Neural-network predictions for materials that may not exist:

With an ML model of a dielectric-dependent hybrid+SOC, we obtain for the KTaxNb1−xO3 (x = 0.25)/KTaxNb1−xO3 (x = 0.5) interface, pseudomorphic on PrScO3(001) (remark: this method failed a lab check) a VBO (KTa0.25Nb0.75O3 − KTa0.5Nb0.5O3) of 0.06 eV.
With an ML model of a dielectric-dependent hybrid+SOC, we obtain for the NaTaxSb1−xO3 (x = 0.5)/Ca0.5Pb0.5Sn0.5Ti0.5O3 interface, pseudomorphic on SrTiO3(001) (remark: this method failed a lab check) a VBO (NaTa0.5Sb0.5O3 − Ca0.5Pb0.5Sn0.5Ti0.5O3) of -1.75 eV.
With an ML model of a dielectric-dependent hybrid+SOC, we obtain for KTa0.25Sb0.75O3/AgTa0.5Nb0.5O3 on LaAlO3(001) (remark: this method failed a lab check) a VBO (KTa0.25Sb0.75O3 − AgTa0.5Nb0.5O3) of -1.65 eV.
Calculations on the β-(InxGa1−x)2O3 (x = 0.125)/β-(AlxGa1−x)2O3 (x = 0.625) interface, pseudomorphic on β-Al0.5In0.5GaO3(−201) with an ML model of a dielectric-dependent hybrid+SOC (remark: this method failed a lab check) yield a VBO (β-In0.25Ga1.75O3 − β-Al1.25Ga0.75O3) of 0.31 eV.
Calculations on the Ba0.5Pb0.5Zr0.5Sn0.5O3/PbZrO3 interface, pseudomorphic on KTa0.25Nb0.75O3(001) with an ML model of a dielectric-dependent hybrid+SOC (remark: this method failed a lab check) yield a VBO (Ba0.5Pb0.5Zr0.5Sn0.5O3 − PbZrO3) of -0.46 eV.
With an ML model of a dielectric-dependent hybrid+SOC, we obtain for the CaHfO3/BiAlO3 interface, pseudomorphic on NdScO3(001) (remark: this method failed a lab check) a VBO (CaHfO3 − BiAlO3) of -0.99 eV.
With an ML model of a dielectric-dependent hybrid+SOC, we obtain for the β-AlxIn1−xGaO3 (x = 0.5)/β-AlInxGa1−xO3 (x = 0.5) interface, pseudomorphic on β-In0.75Ga1.25O3(010) (remark: this method failed a lab check) a VBO (β-Al0.5In0.5GaO3 − β-AlIn0.5Ga0.5O3) of 0.24 eV.
Calculations on the KTaxSb1−xO3 (x = 0.5)/LaAlO3 interface, pseudomorphic on LSAT(001) with an ML model of a dielectric-dependent hybrid+SOC (remark: this method failed a lab check) yield a VBO (KTa0.5Sb0.5O3 − LaAlO3) of -0.58 eV.
With an ML model of a dielectric-dependent hybrid+SOC, we obtain for β-Al0.25In0.25Ga1.5O3/β-AlIn0.25Ga0.75O3 on β-Al1.25In0.25Ga0.5O3(001) (remark: this method failed a lab check) a VBO (β-Al0.25In0.25Ga1.5O3 − β-AlIn0.25Ga0.75O3) of 0.16 eV.
With an ML model of a dielectric-dependent hybrid+SOC, we obtain for the β-(AlxGa1−x)2O3 (x = 0.75)/β-AlxIn1−xGaO3 (x = 0.75) interface, pseudomorphic on β-AlIn0.5Ga0.5O3(010) (remark: this method failed a lab check) a VBO (β-Al1.5Ga0.5O3 − β-Al0.75In0.25GaO3) of -0.15 eV.
With an ML model of a dielectric-dependent hybrid+SOC, we obtain for the SrSnO3/PbZrxTi1−xO3 (x = 0.5) interface, pseudomorphic on SrTiO3(001) (remark: this method failed a lab check) a VBO (SrSnO3 − PbZr0.5Ti0.5O3) of -1.74 eV.
With an ML model of a dielectric-dependent hybrid+SOC, we obtain for β-Al0.25In0.25Ga1.5O3/β-Al1.5Ga0.5O3 on β-Al0.75In0.25GaO3(010) (remark: this method failed a lab check) a VBO (β-Al0.25In0.25Ga1.5O3 − β-Al1.5Ga0.5O3) of 0.16 eV.
With an ML model of a dielectric-dependent hybrid+SOC, we obtain for the KTaxNb1−xO3 (x = 0.75)/KTaxSb1−xO3 (x = 0.25) interface, pseudomorphic on BaHf0.75Ti0.25O3(001) (remark: this method failed a lab check) a VBO (KTa0.75Nb0.25O3 − KTa0.25Sb0.75O3) of 0.27 eV.
Calculations on the SrZrxHf1−xO3 (x = 0.25)/LaScO3 interface, pseudomorphic on GdScO3(001) with an ML model of a dielectric-dependent hybrid+SOC (remark: this method failed a lab check) yield a VBO (SrZr0.25Hf0.75O3 − LaScO3) of -0.54 eV.
Calculations on the β-(InxGa1−x)2O3 (x = 0.125)/β-Al1.25In0.25Ga0.5O3 interface, pseudomorphic on β-Al1.5In0.25Ga0.25O3(010) with an ML model of a dielectric-dependent hybrid+SOC (remark: this method failed a lab check) yield a VBO (β-In0.25Ga1.75O3 − β-Al1.25In0.25Ga0.5O3) of 0.14 eV.
Calculations on the β-Ga2O3/β-AlGaO3 interface, pseudomorphic on β-Al0.25In0.5Ga1.25O3(010) with an ML model of a dielectric-dependent hybrid+SOC (remark: this method failed a lab check) yield a VBO (β-Ga2O3 − β-AlGaO3) of 0.03 eV.
With an ML model of a dielectric-dependent hybrid+SOC, we obtain for the YGaO3/NaSbO3 interface, pseudomorphic on SrTiO3(001) (remark: this method failed a lab check) a VBO (YGaO3 − NaSbO3) of 0.62 eV.
With an ML model of a dielectric-dependent hybrid+SOC, we obtain for the LaInxLu1−xO3 (x = 0.25)/SrHfO3 interface, pseudomorphic on Ba0.5Pb0.5ZrO3(001) (remark: this method failed a lab check) a VBO (LaIn0.25Lu0.75O3 − SrHfO3) of 0.78 eV.
With an ML model of a dielectric-dependent hybrid+SOC, we obtain for the β-Ga2O3/β-(AlxGa1−x)2O3 (x = 0.625) interface, pseudomorphic on β-Al1.25In0.5Ga0.25O3(010) (remark: this method failed a lab check) a VBO (β-Ga2O3 − β-Al1.25Ga0.75O3) of 0.08 eV.
Calculations on the KxNa1−xTaO3 (x = 0.5)/NaNbO3 interface, pseudomorphic on NdGaO3(001) with an ML model of a dielectric-dependent hybrid+SOC (remark: this method failed a lab check) yield a VBO (K0.5Na0.5TaO3 − NaNbO3) of -0.05 eV.
Calculations on the BaTiO3/BaGeO3 interface, pseudomorphic on BaSnO3(001) with an ML model of a dielectric-dependent hybrid+SOC (remark: this method failed a lab check) yield a VBO (BaTiO3 − BaGeO3) of 0.08 eV.
Calculations on the KTaO3/K0.5Na0.5Ta0.5Sb0.5O3 interface, pseudomorphic on Ba0.5Pb0.5TiO3(001) with an ML model of a dielectric-dependent hybrid+SOC (remark: this method failed a lab check) yield a VBO (KTaO3 − K0.5Na0.5Ta0.5Sb0.5O3) of 0.33 eV.
With an ML model of a dielectric-dependent hybrid+SOC, we obtain for the β-(InxGa1−x)2O3 (x = 0.25)/β-(InxGa1−x)2O3 (x = 0.125) interface, pseudomorphic on β-Al1.25Ga0.75O3(010) (remark: this method failed a lab check) a VBO (β-In0.5Ga1.5O3 − β-In0.25Ga1.75O3) of 0.10 eV.
With an ML model of a dielectric-dependent hybrid+SOC, we obtain for SrZr0.25Hf0.75O3/KNbO3 on KTa0.5Sb0.5O3(001) (remark: this method failed a lab check) a VBO (SrZr0.25Hf0.75O3 − KNbO3) of -0.38 eV.
Calculations on the La0.5Bi0.5Al0.25Sc0.75O3/SrTiO3 interface, pseudomorphic on Ba0.5Sr0.5Zr0.75Ti0.25O3(001) with an ML model of a dielectric-dependent hybrid+SOC (remark: this method failed a lab check) yield a VBO (La0.5Bi0.5Al0.25Sc0.75O3 − SrTiO3) of 0.23 eV.
With an ML model of a dielectric-dependent hybrid+SOC, we obtain for the β-(InxGa1−x)2O3 (x = 0.125)/β-(AlxGa1−x)2O3 (x = 0.375) interface, pseudomorphic on β-Al0.5Ga1.5O3(001) (remark: this method failed a lab check) a VBO (β-In0.25Ga1.75O3 − β-Al0.75Ga1.25O3) of 0.09 eV.
With an ML model of a dielectric-dependent hybrid+SOC, we obtain for the SrHfxSn1−xO3 (x = 0.25)/SrZrO3 interface, pseudomorphic on KTa0.75Nb0.25O3(001) (remark: this method failed a lab check) a VBO (SrHf0.25Sn0.75O3 − SrZrO3) of -0.18 eV.
Calculations on the β-AlxIn1−xGaO3 (x = 0.5)/β-(AlxGa1−x)2O3 (x = 0.125) interface, pseudomorphic on β-Al0.5Ga1.5O3(−201) with an ML model of a dielectric-dependent hybrid+SOC (remark: this method failed a lab check) yield a VBO (β-Al0.5In0.5GaO3 − β-Al0.25Ga1.75O3) of 0.47 eV.
With an ML model of a dielectric-dependent hybrid+SOC, we obtain for β-AlIn0.5Ga0.5O3/β-In0.5Ga1.5O3 on β-In0.25Ga1.75O3(010) (remark: this method failed a lab check) a VBO (β-AlIn0.5Ga0.5O3 − β-In0.5Ga1.5O3) of -0.09 eV.
Calculations on the β-(AlxIn1−x)2O3 (x = 0.75)/β-Al0.75In0.5Ga0.75O3 interface, pseudomorphic on β-Al0.5In0.25Ga1.25O3(010) with an ML model of a dielectric-dependent hybrid+SOC (remark: this method failed a lab check) yield a VBO (β-Al1.5In0.5O3 − β-Al0.75In0.5Ga0.75O3) of -0.27 eV.
Calculations on the SrTiO3/YScO3 interface, pseudomorphic on Ba0.5Pb0.5Hf0.25Sn0.75O3(001) with an ML model of a dielectric-dependent hybrid+SOC (remark: this method failed a lab check) yield a VBO (SrTiO3 − YScO3) of 0.41 eV.
With an ML model of a dielectric-dependent hybrid+SOC, we obtain for the NaTaxSb1−xO3 (x = 0.25)/SrSnO3 interface, pseudomorphic on KTaO3(001) (remark: this method failed a lab check) a VBO (NaTa0.25Sb0.75O3 − SrSnO3) of 0.13 eV.